Approximate values: calculated results with some random noise added.

Note on P-43m Cu3TaSe4(110) on Cmcm InBr(110): conduction band offset of Cu₃TaSe₄ with respect to InBr with approximate r²SCAN+rVV10 with HSE06 band edges is about 0.4 eV.
Approximate r²SCAN+rVV10 with HSE06 band edges | a cubic HfO₂(111)/SrF₂(111) junction | conduction band offset of HfO₂ with respect to SrF₂ | -1.14 eV
The table lists the approximate r²SCAN+rVV10 with HSE06 band edges conduction band offset of Bi₂Se₃O₁₀ with respect to YOF for a Bi₂Se₃O₁₀(110)/YOF(01-12) junction as -1.3 eV.
For a Bi₂Te₃(0001)/rhombohedral LaAlO₃(01-12) junction, approximate r²SCAN+rVV10 with HSE06 band edges gives the conduction band offset of Bi₂Te₃ with respect to LaAlO₃ as -3.57 eV.
The conduction band offset of SnO₂ with respect to BaSb₂O₆ that approximate r²SCAN+rVV10 with HSE06 band edges assigns to a SnO₂(101)/BaSb₂O₆(11-20) junction is -0.65 eV.
For Pnnm PtO2(110) on C2/m In2Si2O7(010), the conduction band offset of PtO₂ with respect to In₂Si₂O₇ at the approximate r²SCAN+rVV10 with HSE06 band edges level of theory is -2.10 eV.
The approximate r²SCAN+rVV10 with HSE06 band edges result for the conduction band offset of Mg₄Nb₂O₉ with respect to LiNbO₂ of P-3c1 Mg4Nb2O9(0001) on P63/mmc LiNbO2(0001) is about -0.2 eV.
Based on approximate r²SCAN+rVV10 with HSE06 band edges, the conduction band offset of GaS with respect to Sr₃As₄ for a GaS(0001)/Sr₃As₄(010) junction is estimated at -0.13 eV.
Within the approximate r²SCAN+rVV10 with HSE06 band edges approximation, the conduction band offset of CaMoO₄ with respect to ZrO₂ for a CaMoO₄(001)/tetragonal ZrO₂(001) junction takes the value about -0.41 eV.
The entry for an orthorhombic BaTiO₃(100)/SiC(110) (F-43m) junction records the approximate r²SCAN+rVV10 with HSE06 band edges conduction band offset of BaTiO₃ with respect to SiC as -0.4 eV.
The table lists the approximate r²SCAN+rVV10 with HSE06 band edges conduction band offset of AlSb with respect to PbO for an AlSb(110)/PbO(100) junction as about -0.89 eV.
The short answer is that the approximate r²SCAN+rVV10 with HSE06 band edges conduction band offset of Cu₂HgGeS₄ with respect to SrSe for a Cu₂HgGeS₄(110)/SrSe(100) junction is -2.13 eV.
This section concerns a LaOF(100)/Si₂CN₄(100) junction, whose conduction band offset of LaOF with respect to Si₂CN₄ in approximate r²SCAN+rVV10 with HSE06 band edges is -0.1 eV.
For the conduction band offset of GeSe with respect to MoSe₂ of Pnma GeSe(100) on P63/mmc MoSe2(0001), approximate r²SCAN+rVV10 with HSE06 band edges yields 0.07 eV.
The value we adopt for the approximate r²SCAN+rVV10 with HSE06 band edges conduction band offset of Ga₄GeO₈ with respect to BaAgP of C2/m Ga4GeO8(20-1) on P63/mmc BaAgP(0001) is -1.73 eV.
Within the approximate r²SCAN+rVV10 with HSE06 band edges approximation, the conduction band offset of AlGa₃N₄ with respect to MoSe₂ for Cm AlGa3N4(010) [wurtzite (11-20)] on P63/mmc MoSe2(0001) takes the value 1.3 eV.
If you need the conduction band offset of K₃Bi with respect to Te for P63/mmc K3Bi(10-10) on P3121 Te(10-10), approximate r²SCAN+rVV10 with HSE06 band edges gives 0.0 eV.
Using approximate r²SCAN+rVV10 with HSE06 band edges, we find that the conduction band offset of SeO₂ with respect to BaBr₂ for P42/mbc SeO2(100) on Pnma BaBr2(001) is -2.42 eV.
